Estimates, from a fitted model

Columns: ML-estimated lattice parameter c [angstroms]; ML-estimated bulk modulus B [GPa]; ML-estimated shear modulus [gigapascals]; ML-estimated melting temperature T_m [K]
yttrium aluminum platinum carbide YAl2Pt2C (I4/mmm, #139): 9.6 174 66 1959
Sb0.1Bi1.9Se0.98S0.74Te1.22 (R-3m, #166): 35.9 41.7 20 927
Zn3Ta6Si4O26 (P-62m, #189): 7.0 144 69 1716
P-3m1 Lu4Sc2As5: 8.9 89 56 2424
Cu2FeBrO3 (P4/nmm, #129): 9.5 54 25 1171
erbium copper carbide ErCu4.9C7.1 (I4/mmm, #139): 7.9 100 44 1346
I4/mmm Ce0.85La0.15Cu2.2Si2: 10.7 110 66 1617
I4/mmm Ba2Ni3Sb2O2: 15.0 67 33 1467
neodymium silver tin selenide Nd3AgSnSe7 (P63, #173): 5.9 55 26 1433
AgPS2 (R-3m, #166): 14.5 31.4 14 826
SnMg2C2O6F2 (R-3m, #166): 14.6 71 35 1205
P-31m HgVO3: 7.0 70 29 1195
InNd3O7Pd (P63, #173): 6.8 142 62 2022
R3c Rb3GaSe3: 10.7 17.4 7.7 972
K2NaHoP2O8 (P-3m1, #164): 8.2 59 33 1498
V2P0.13S0.87C (P63/mmc, #194): 11.8 192 110 2178
ErHOs11Ti (I4/mmm, #139): 6.9 313 130 2472
R-3m ErCrFeO4: 14.4 155 63 2041
Ge3Mn (P-6m2, #187): 5.3 84 52 917
BaSi2Au2 (I4/mmm, #139): 10.4 80 42 1460
P42/mmc NiO0.94S0.06: 7.2 184 90 2060
P4/nmm Y3Co29Si4B10: 7.2 206 100 1666
Re0.2Tc0.8 intermetallic (P63/mmc, #194): 5.4 302 140 2468
P4/nmm CuDyFSr: 12.8 44.2 23 1157